Within ML-r²SCAN+rVV10, MgSnSe2 [R-3m] is found to have an average lattice thermal conductivity κ_L at room temperature without isotope scattering (Boltzmann transport equation, r2SCAN) of 1.4 W/m·K.
Be2Si2As3P [C2] was studied in ML-DFT-r2SCAN, where its average lattice thermal conductivity κ_L at room temperature without isotope scattering (Boltzmann transport equation, r2SCAN) equals 94 W/m·K.
Ga2Ca3N4 [Pnna] (at 300 kelvin) was studied in ML-DFT-r2SCAN, where its isotopically pure lattice thermal conductivity equals 3 W/m·K.
AlCdCuTe3 [I-42d] (temperature: 300) was studied in ML-r²SCAN+rVV10, where its average lattice thermal conductivity κ_L at room temperature without isotope scattering (Boltzmann transport equation, r2SCAN) equals 5 W/m·K.
Within ML-r²SCAN+U, MgGaF4 [Cmmm] (at 300 kelvin) is found to have an isotopically pure lattice thermal conductivity of 6 W/m·K.
Zn4KAs2P [P4/mmm] (at 300 kelvin) was studied in ML-r²SCAN+rVV10, where its isotopically pure lattice thermal conductivity equals 1.8 W/m·K.
AlGa4CuTe8 [Cmce] was studied in ML-r²SCAN+rVV10, where its average lattice thermal conductivity κ_L at room temperature without isotope scattering (Boltzmann transport equation, r2SCAN) equals 4 W/m·K.
Within ML-r²SCAN+rVV10, In2Mg2O5 [P-3m1] is found to have an average lattice thermal conductivity κ_L at room temperature without isotope scattering (Boltzmann transport equation, r2SCAN) of 11 W/m·K.
Within ML-DFT-r2SCAN, V3Al2Nb5Be12N22 [P1] (at 300 kelvin) is found to have an isotopically pure lattice thermal conductivity of 18 W/m·K.
Within ML-r²SCAN+rVV10, MnCd2Te3 [Cmc21] (at 300 kelvin) is found to have an isotopically pure lattice thermal conductivity of 4 W/m·K.
TiSc2O5 [Cmc21] was studied in ML-DFT-r2SCAN, where its average lattice thermal conductivity κ_L at room temperature without isotope scattering (Boltzmann transport equation, r2SCAN) equals 9 W/m·K.
SrSc2S4 [P21/m] (temperature: 300) was studied in ML-DFT-r2SCAN, where its average lattice thermal conductivity κ_L at room temperature without isotope scattering (Boltzmann transport equation, r2SCAN) equals 4 W/m·K.
Be2HfSiN4 [Pmn21] was studied in ML-DFT-r2SCAN, where its average lattice thermal conductivity κ_L at room temperature without isotope scattering (Boltzmann transport equation, r2SCAN) equals 15 W/m·K.
cadmium pyrophosphate (Cd2P2O7) [P-1] was studied in ML-DFT-r2SCAN, where its average lattice thermal conductivity κ_L at room temperature without isotope scattering (Boltzmann transport equation, r2SCAN) equals 1.7 W/m·K.
Pb2SnTc2Sr3S6 [P21/c] (at 300 kelvin) was studied in ML-DFT-r2SCAN, where its isotopically pure lattice thermal conductivity equals 0.8 W/m·K.
Within ML-r²SCAN+rVV10, Dy2CdPdS6 [Fd-3m] (temperature: 300) is found to have an average lattice thermal conductivity κ_L at room temperature without isotope scattering (Boltzmann transport equation, r2SCAN) of 4 W/m·K.
Within ML-DFT-r2SCAN, AlCaGe5O2N7 [P-1] (at 300 kelvin) is found to have an isotopically pure lattice thermal conductivity of 7 W/m·K.
AlSr2BaP5 [P21] (at 300 kelvin) was studied in ML-r²SCAN+rVV10, where its isotopically pure lattice thermal conductivity equals 2.1 W/m·K.
HoBO3 [P21/c] (at 300 K) was studied in ML-DFT-r2SCAN, where its isotopically pure lattice thermal conductivity equals 4 W/m·K.
Within ML-DFT-r2SCAN, Ag3NbNa2H2Se4S2 [P42nm] (at 300 kelvin) is found to have an isotopically pure lattice thermal conductivity of 0.4 W/m·K.
Ga3Sr9H10N23 [Pba2] was studied in ML-DFT-r2SCAN, where its average lattice thermal conductivity κ_L at room temperature without isotope scattering (Boltzmann transport equation, r2SCAN) equals 1.1 W/m·K.
BaBi4Sn4O15 [Cmc21] was studied in ML-DFT-r2SCAN, where its average lattice thermal conductivity κ_L at room temperature without isotope scattering (Boltzmann transport equation, r2SCAN) equals 1.5 W/m·K.
Within ML-DFT-r2SCAN, Cu4Nb2Sr3O12 [P31c] (temperature: 300) is found to have an average lattice thermal conductivity κ_L at room temperature without isotope scattering (Boltzmann transport equation, r2SCAN) of 1.5 W/m·K.
CaCoRhO4 [Pnma] (at 300 K) was studied in ML-DFT-r2SCAN, where its isotopically pure lattice thermal conductivity equals 18 W/m·K.